Surrogate-model predictions for possibly hypothetical materials (not simulated directly).

Q: What does ML-DFT (r2SCAN) give for a dilute Fe impurity in La in Im3̄m, #229?
A: The E_sol relative to the pure solute element is 1.11 eV.